These calculated values have been blurred a little, so none is exact

Q: What does approximate HSE06 give for the Ga_In-Ge_In complex in bixbyite In2O3?
A: The binding energy with pair and constituents neutral is -0.25 eV.

Task: estimate the approximate HSE06 result for F on O's site next to Sc on Hf's site in polar orthorhombic HfO2.
Answer: equilibrium binding energy at mid-gap 0.55 eV

Q: What does approximate HSE06 give for the Mg_Si-H_i pair in β-Si3N4 (P63/m)?
A: The association energy for Mg_Si(-2) + H_i(+1) → Mg_Si–H_i(-1) is 1.46 eV.

Task: estimate the approximate HSE06 result for the nearest-neighbour pair of the Ge monovacancy and a single N atom replacing Ge in diamond-cubic Ge (Fd-3m).
Answer: reaction energy gain for N_Ge(+1) + v_Ge(-1) → N_Ge–v_Ge(0) 2.42 eV